ML-r2SCAN+U gives FeTeO<sub>4</sub>F in #2 (at 300 K) a median mean free path Λ of thermal energy carriers of 26.1 nm.
ML-DFT-r2SCAN predicts that In<sub>4</sub>Ba<sub>3</sub>O<sub>9</sub> in #148 (at 300 K) has a median mean free path Λ of thermal energy carriers of 7.6 nm.
ML-DFT-r2SCAN predicts that Be<sub>2</sub>GeO<sub>4</sub> in #14 (at 300 K) has a median mean free path Λ of thermal energy carriers of 158 nm.
ML-DFT-r2SCAN predicts that AlCsNa<sub>2</sub>H<sub>6</sub> in #166 (at 300 K) has a median mean free path Λ of thermal energy carriers of 41 nm.
ML-DFT-r2SCAN predicts that ZrGeMoO<sub>6</sub> in #102 (at 300 K) has a median mean free path Λ of thermal energy carriers of 21.2 nm.
ML-r2SCAN+rVV10 predicts that Ca2ZnSbN in P21/m (at 300 K) has a median mean free path Λ of thermal energy carriers of 29.9 nm.
ML-DFT-r2SCAN predicts that BaHfIrO6 in P312 (at 300 K) has a median mean free path Λ of thermal energy carriers of 18.5 nm.
ML-r2SCAN+U predicts that LaAsSeO6 in P-31c (at 300 K) has a median mean free path Λ of thermal energy carriers of 15.0 nm.
ML-r2SCAN+rVV10 predicts that Ag<sub>5</sub>Sc<sub>2</sub>Y<sub>3</sub>Ba<sub>5</sub>Te<sub>10</sub>Se<sub>5</sub> in #3 (at 300 K) has a median mean free path Λ of thermal energy carriers of 17.2 nm.
ML-DFT-r2SCAN predicts that Sn<sub>6</sub>AgRb<sub>3</sub>FrO<sub>3</sub>F<sub>15</sub> in #2 (at 300 K) has a median mean free path Λ of thermal energy carriers of 7.2 nm.
ML-DFT-r2SCAN gives RbMg2Zn2As3 in P4/mmm (at 300 K) a median mean free path Λ of thermal energy carriers of 10.0 nm.
ML-r2SCAN+rVV10 predicts that GaInCdS<sub>4</sub> in #82 (at 300 K) has a median mean free path Λ of thermal energy carriers of 110 nm.
ML-r2SCAN+U predicts that FeBe<sub>2</sub>Eu<sub>2</sub>Si<sub>2</sub>O<sub>10</sub> in #14 (at 300 K) has a median mean free path Λ of thermal energy carriers of 58 nm.
ML-r2SCAN+U gives NiCuP<sub>2</sub>O<sub>7</sub> in #2 (at 300 K) a median mean free path Λ of thermal energy carriers of 22.7 nm.
ML-DFT-r2SCAN predicts that LaSeO<sub>3</sub>Br in #62 (at 300 K) has a median mean free path Λ of thermal energy carriers of 7.2 nm.
ML-DFT-r2SCAN gives CrSmSe<sub>3</sub> in #62 (at 300 K) a median mean free path Λ of thermal energy carriers of 19.9 nm.